Estimated by a model fitted to DFT

estimated HSE06 gives interstitial F next to interstitial N in monoclinic HfO2 in P21/c a pairing energy (isolated defects minus complex) for (F_i–N_i)^{2-} formed from F_i^{-} + N_i^{-} of 0.18 eV.